## melt-quenched amorphous Ti62Zr29Cu9
ML-r²SCAN results
remark: a learned potential made the glass; the modulus is about 15% above a fully relaxed glass's
elastic modulus (E): 77 GPa

## amorphous W72Y28 oxide
ML-r2SCAN+rVV10 results
remark: a learned potential made the glass
elastic modulus (E): 44.6 GPa

## glassy Hf0.61Al0.31Zr0.08O0.774N0.714
ML-r2SCAN+rVV10 results
remark: a learned potential made the glass
elastic modulus (E): 166 GPa

## glassy Zr0.87La0.13O1.407N0.352
ML-r2SCAN+rVV10 results
remark: a learned potential made the glass
elastic modulus (E): 133 GPa

## glassy 93.6ZnO–6.4In2O3 (mol%)
ML-r2SCAN+rVV10 results
remark: a learned potential made the glass
elastic modulus (E): 92 GPa

## amorphous Sb35Te48S17
ML-r2SCAN+rVV10 results
remark: a learned potential made the glass
elastic modulus (E): 20.5 GPa

## glassy 89MgO–11ZnO (mol%)
ML-r2SCAN+rVV10 results
remark: a learned potential made the glass
elastic modulus (E): 119 GPa

## amorphous Bi32Si25Y22Zr21 oxynitride with 21% N
ML-r2SCAN+rVV10 results
remark: a learned potential made the glass
elastic modulus (E): 89 GPa

## glassy 61.1SiO2–27.1Al2O3–11.8Sc2O3 (mol%)
ML-r2SCAN+rVV10 results
remark: a learned potential made the glass
elastic modulus (E): 95 GPa

## melt-quenched amorphous Co77Ga16Zr7
ML-r²SCAN results
remark: a learned potential made the glass; the modulus is about 15% above a fully relaxed glass's
elastic modulus (E): 138 GPa

## melt-quenched amorphous Ga84Co10Nb4Y2
ML-r²SCAN results
remark: a learned potential made the glass; the modulus is about 15% above a fully relaxed glass's
elastic modulus (E): 82 GPa

## glassy Sb29Si33S30Te8
ML-r2SCAN+rVV10 results
remark: a learned potential made the glass
elastic modulus (E): 30.4 GPa

## glassy Ti56N29Mo15
ML-r²SCAN results
remark: a learned potential made the glass; the modulus is about 15% above a fully relaxed glass's
elastic modulus (E): 187 GPa

## amorphous Sb26As47S27
ML-r2SCAN+rVV10 results
remark: a learned potential made the glass
elastic modulus (E): 25.3 GPa

## glassy B40Si26N19C15 (ρ = 2.659 g/cm³)
ML-r2SCAN+rVV10 results
remark: a learned potential made the glass
elastic modulus (E): 253 GPa

## glassy 47.2In2O3–42.5SnO2–10.2P2O5 (mol%)
ML-r2SCAN+rVV10 results
remark: a learned potential made the glass
elastic modulus (E): 102 GPa